amorphous Co56B38Fe6 / ML-r2SCAN meta-GGA (remark: a learned potential made the glass) / formation energy E_f 0.0 eV/atom
Cu₄₇Co₂₄Mo₈Si₂₁ glass / ML-r2SCAN meta-GGA (remark: a learned potential made the glass) / formation energy E_f 0.0 eV/atom
Fe₇₁Ta₇B₂₂ glass / ML-r2SCAN meta-GGA (remark: a learned potential made the glass) / formation energy E_f 0.0 eV/atom
amorphous Se₉₁S₉ / ML-r2SCAN+rVV10 (remark: a learned potential made the glass) / formation energy E_f 0.1 eV/atom
amorphous 58.2WO₃·25.5Al₂O₃·16.3La₂O₃ / ML-r2SCAN+rVV10 (remark: a learned potential made the glass) / formation energy E_f -2.9 eV/atom
amorphous Si42H54O4 at 1.886 g/cm³ / ML-r2SCAN+rVV10 (remark: a learned potential made the glass) / formation energy E_f -0.1 eV/atom
amorphous Si79N21 at 2.149 g/cm³ / ML-r2SCAN+rVV10 (remark: a learned potential made the glass) / formation energy E_f -0.1 eV/atom
amorphous 74.3ZrO₂·14.3Nb₂O₅·11.4BaO / ML-r2SCAN+rVV10 (remark: a learned potential made the glass) / formation energy E_f -3.4 eV/atom
amorphous Hf₀.₉₃Lu₀.₀₇O₀.₇₈₆N₀.₇₈₆ / ML-r2SCAN+rVV10 (remark: a learned potential made the glass) / formation energy E_f -2.7 eV/atom
Co₅₈Ta₂₂B₂₀ glass / ML-r2SCAN meta-GGA (remark: a learned potential made the glass) / formation energy E_f -0.1 eV/atom
amorphous P23Se53Te24 / ML-r2SCAN+rVV10 (remark: a learned potential made the glass) / formation energy E_f 0.0 eV/atom
amorphous B₁₄Se₇₁S₁₅ / ML-r2SCAN+rVV10 (remark: a learned potential made the glass) / formation energy E_f -0.1 eV/atom
amorphous 90SiO₂·6GeO₂·4BaO / ML-r2SCAN+rVV10 (remark: a learned potential made the glass) / formation energy E_f -2.9 eV/atom
Fe₆₄B₃₆ glass / ML-r2SCAN meta-GGA (remark: a learned potential made the glass) / formation energy E_f 0.0 eV/atom
amorphous Ga₄₁Mg₃₅Te₂₄ / ML-r2SCAN+rVV10 (remark: a learned potential made the glass) / formation energy E_f -0.3 eV/atom
amorphous Si₁₉C₇₁N₇H₃ (at.%, 2.328 g/cc) / ML-r2SCAN+rVV10 (remark: a learned potential made the glass) / formation energy E_f 0.4 eV/atom